These calculated values have been blurred a little, so none is exact.

If you need the valence offset (film less substrate) for SiC(110) [F-43m] grown on LaYO3(001) [Pnma], approximate r²SCAN+rVV10 with HSE06 band edges gives 2.05 eV.
The valence offset (film less substrate) obtained with approximate r²SCAN+rVV10 with HSE06 band edges for CdSe(110) [F-43m] grown on InNbO4(110) [P2/c] is 2.16 eV.
The value we adopt for the approximate r²SCAN+rVV10 with HSE06 band edges valence offset (film less substrate) of Si3N4(11-20) [P63/m] grown on HgCdO2(010) [C2/m] is about 1.0 eV.
The approximate r²SCAN+rVV10 with HSE06 band edges data give the valence offset (film less substrate) for C2221 BaNb2O6(010) on F-43m LuNiSb(110) as -3.70 eV.
Approximate r²SCAN+rVV10 with HSE06 band edges valence offset (film less substrate) for ZrSiO4(100) [I41/amd] grown on AlSb(110) [F-43m]: -4.5 eV.
For HfO2(101) [P42/nmc] grown on AgAlTe2(101) [I-42d], we find the approximate r²SCAN+rVV10 with HSE06 band edges valence offset (film less substrate) to be about -3.18 eV.
The approximate r²SCAN+rVV10 with HSE06 band edges number for the valence offset (film less substrate) of Ca3SnO(100) [Pm-3m] grown on NiF2(100) [P42/mnm] is 4.6 eV.
What does approximate r²SCAN+rVV10 with HSE06 band edges give for the valence offset (film less substrate) of Pnma BaCO3(001) on C2/c BiVO4(11-1)? -0.97 eV.
System: Ca2SiO4(100) [Pnma] grown on NaErS2(0001) [R-3m] (remark: 4f levels left out); functional: approximate r²SCAN+rVV10 with HSE06 band edges; valence offset (film less substrate): -1.53 eV.
For Pnma GeS(001) on Fm-3m Cs2GeF6(110), the valence offset (film less substrate) at the approximate r²SCAN+rVV10 with HSE06 band edges level of theory is 5.13 eV.
